crystal & symmetry & method & modulus of elasticity [GPa] \\
\hline
monoclinic Cd$_4$Cu$_7$RbS$_8$Sn$_4$Te$_8$ & #11 & ML-r2SCAN meta-GGA & 38.8 \\
Hf9Zr6Ti3W4 & Pmm2 & ML-r2SCAN meta-GGA & 122 \\
monoclinic mercury fluoride Hg$_2$F$_5$ & #12 & ML-r2SCAN meta-GGA & 39.3 \\
tetragonal scandium hafnium iron silicide ScHf$_4$FeSi$_4$ & #128 & ML-r2SCAN meta-GGA & 234 \\
trigonal Zn-La-Be compound ZnLa$_2$Be$_{15}$ & #156 & ML-DFT (PBEsol) & 191 \\
Cu6Ag2AuS8 & Cm & ML-r2SCAN meta-GGA & 47.8 \\
tetragonal C$_{32}$Cu$_8$In$_7$PtTe$_{32}$ & #111 & ML-r2SCAN meta-GGA & 66 \\
orthorhombic titanium magnesium oxide Ti$_3$MgO & #62 & ML-r2SCAN meta-GGA & 163 \\
tetragonal Ag-Pd-Ir compound AgPd$_2$Ir & #123 & ML-r2SCAN meta-GGA & 180 \\
orthorhombic calcium iron antimonide Ca$_2$FeSb$_4$ & #38 & ML-r2SCAN meta-GGA & 54 \\
trigonal Be$_5$P$_2$Te$_4$Zn$_2$ & #164 & ML-r²SCAN+rVV10 & 82 \\
NbAsO5 & Ama2 & ML-r2SCAN meta-GGA & 120 \\
tetragonal scandium chromium tungsten selenide Sc$_5$Cr$_2$W$_5$Se$_8$ & #87 & ML-r2SCAN meta-GGA & 127 \\
monoclinic vanadium(V) oxyfluoride (VOF$_3$) & #9 & ML-r2SCAN meta-GGA & 33.3 \\
orthorhombic Mg$_2$MnPd$_{15}$TiV & #69 & ML-r2SCAN meta-GGA & 156 \\
Ca2Au2C9 & Pna21 & ML-DFT (PBEsol) & 98 \\
tetragonal nickel bismuth rhodium selenide Ni$_7$Bi$_5$Rh$_2$Se$_9$ & #139 & ML-r2SCAN meta-GGA & 99 \\
Tl3SrBiO6 & R-3 & ML-r2SCAN meta-GGA & 50 \\
tetragonal calcium rhodium platinum antimonide Ca$_2$RhPt$_3$Sb$_4$ & #115 & ML-r2SCAN meta-GGA & 39.0 \\
tetragonal O$_3$TeTl & #99 & ML-r²SCAN+rVV10 & 50 \\
cubic Rh-Cr-Zn compound RhCrZn$_2$ & #225 & ML-r2SCAN meta-GGA & 157 \\
Rb2VZn2Te2O2 & P63 & ML-r2SCAN meta-GGA & 41.0 \\
tetragonal As$_2$MgO$_4$ & #135 & ML-r2SCAN meta-GGA & 78 \\
Cd4Hg4Te7P2S8 & R3m & ML-r²SCAN+rVV10 & 34.6 \\